Estimates for ideal, clean interfaces

Calculations on R-3m NaYS2(10-14) on P4/nmm SrHCl(001) with ML-r2SCAN+rVV10 yield a work of separation of 0.76 J/m^2.
Calculations on a hexagonal Mg(0001)/tetragonal Ta₄N₅(100) stack with ML-r2SCAN+rVV10 yield a work of separation of 1.96 J/m^2.
Calculations on a FeB-type ZrGe(010)/fcc Rh(100) stack with ML-r2SCAN+rVV10 yield a work of separation of 4.44 J/m^2.
Calculations on a tetragonal TaAs(103)/cubic LaSb(100) stack with ML-r2SCAN+rVV10 yield a work of separation of 0.99 J/m^2.